Nb<sub>3</sub>Y<sub>2</sub>Si<sub>4</sub> in No. 14, (100) surface by ML-RPBE → O adsorption energy (RPBE) -1.7 eV